Machine-learning estimates, not calculations

Formula & Functional & Remark & W$_{sep}$ [J m⁻²] \\
\hline
PbTi$_3$O$_7$(100) (P2$_1$/m)/Ar(100) (Fm$\bar{3}$m) junction & ML-predicted r2SCAN+rVV10 & - & 0.23 \\
V$_2$GaC(0001) (P6$_3$/mmc)/Sr$_2$NBr(0001) (R$\bar{3}$m) junction & ML-predicted r2SCAN+rVV10 & this method failed a lab check: work of separation & 0.89 \\
Ca(111)–LiGaO$_2$(100) interface & ML-predicted r2SCAN+rVV10 & this method failed a lab check: a work of adhesion's change between two substrates & 2.34 \\
PbS(111) (Fm$\bar{3}$m)/LiI(111) (Fm$\bar{3}$m) junction & ML-predicted r2SCAN+rVV10 & - & 0.76 \\
Nb$_3$Pt(100) (Pm$\bar{3}$n)/Na$_4$OI$_2$(001) (I4/mmm) junction & ML-predicted r2SCAN+rVV10 & this method failed a lab check: work of separation & 0.64 \\
P2/c GdTaO4(001) on P-1 HfZrO4(001) [baddeleyite (001)] & ML-predicted r2SCAN+rVV10 & - & 2.78 \\
P-3m1 AgScSe2(10-10) on C2/m Zn2V2O7(110) & ML-predicted r2SCAN+rVV10 & - & 1.06 \\
Mo$_5$Si$_3$(100) (I4/mcm)/V(100) (Im$\bar{3}$m) junction & ML-predicted r2SCAN+rVV10 & - & 4.86 \\
P6/mmm BaAg5(0001) on Fd-3m LaNi2(111) & ML-predicted r2SCAN+rVV10 & - & 1.96 \\
I4/mmm ZrH2(101) on Pnma HfSi(001) & ML-predicted r2SCAN+rVV10 & - & 2.1 \\
LaCd(100) (Pm$\bar{3}$m)/Ge(110) (Fd$\bar{3}$m) junction & ML-predicted r2SCAN+rVV10 & this method failed a lab check: work of separation & 2.73 \\
PtSb(10$\bar{1}$0) (P6$_3$/mmc)/Ni$_2$In$_3$(10$\bar{1}$0) (P$\bar{3}$m1) junction & ML-predicted r2SCAN+rVV10 & - & 1.83 \\
Ti$_2$AlC(0001) (P6$_3$/mmc)/AlAs(111)A (F$\bar{4}$3m) junction & ML-predicted r2SCAN+rVV10 & this method failed a lab check: work of separation & 2.8 \\
PdGa(111) (P2$_1$3)/PdGe(011) (Pnma) junction & ML-predicted r2SCAN+rVV10 & - & 2.61 \\
Fm-3m LaMg3(111) on P6/mmm ZrB2(10-11) & ML-predicted r2SCAN+rVV10 & - & 2.72 \\
GaN(110) (F$\bar{4}$3m)/SiC$_2$N$_4$(100) (Pn$\bar{3}$m) junction & ML-predicted r2SCAN+rVV10 & - & 1.2 \\
K$_2$PdCl$_6$(110) (Fm$\bar{3}$m)/SrTiO$_3$(110) (Pm$\bar{3}$m) junction & ML-predicted r2SCAN+rVV10 & - & 0.49 \\
Cr$_3$C$_2$(100) (Pnma)/SrZnF$_4$(001) (I4$_1$/a) junction & ML-predicted r2SCAN+rVV10 & this method failed a lab check: work of separation & 1.41 \\
Co$_2$MnGe(111) (Fm$\bar{3}$m)/TaN(10$\bar{1}$0) (P$\bar{6}$m2) junction & ML-predicted r2SCAN+rVV10 & - & 3.03 \\
Co$_2$Si(001) (Pnma)/BaTiF$_6$(10$\bar{1}$0) (R$\bar{3}$m) junction & ML-predicted r2SCAN+rVV10 & this method failed a lab check: work of separation & 0.41 \\
YNi$_2$(111) (Fd$\bar{3}$m)/ScPd$_3$(111) (Pm$\bar{3}$m) junction & ML-predicted r2SCAN+rVV10 & - & 3.28 \\
Ni(001) on TiSi2(010) (C54 structure) & ML-predicted r2SCAN+rVV10 & this method has passed no lab check, and failed one on pairs that react & 4.87 \\
Fm-3m NaCl(100) on I-42d ZnGeP2(100) & ML-predicted r2SCAN+rVV10 & - & 0.24 \\
SrGa$_4$(112) (I4/mmm)/BaAg$_2$(112) (Imma) junction & ML-predicted r2SCAN+rVV10 & - & 1.38 \\
Pd(110) (Fm$\bar{3}$m)/SrTiO$_3$(100) (Pm$\bar{3}$m) junction & ML-predicted r2SCAN+rVV10 & this method failed a lab check: work of separation & 1.71 \\
BAs(111)A (F$\bar{4}$3m)/BaMg$_2$P$_2$(0001) (P$\bar{3}$m1) junction & ML-predicted r2SCAN+rVV10 & - & 1.11 \\
Cr$_3$C$_2$(100) (Pnma)/NbIr(110) (P4/mmm) junction & ML-predicted r2SCAN+rVV10 & - & 5.52 \\
Ni$_3$P(110) (I$\bar{4}$)/Cu$_2$SnTe$_3$(010) (Imm2) junction & ML-predicted r2SCAN+rVV10 & - & 1.28 \\
P6/mmm ZrB2(10-11) on P6222 CrSi2(10-10) & ML-predicted r2SCAN+rVV10 & this method failed a lab check: work of separation & 4.11 \\
WN(0001) (P$\bar{6}$m2)/SrZn$_2$As$_2$(10$\bar{1}$1) (P$\bar{3}$m1) junction & ML-predicted r2SCAN+rVV10 & this method failed a lab check: work of separation & 2.03 \\
rhombohedral BaSnF6(11-20)/cubic Mg2Sn(111) interface & ML-predicted r2SCAN+rVV10 & - & 0.7 \\
La$_2$BiO$_2$(103) (I4/mmm)/CaGa$_2$As$_2$(11$\bar{2}$0) (R$\bar{3}$m) junction & ML-predicted r2SCAN+rVV10 & this method failed a lab check: work of separation & 0.99 \\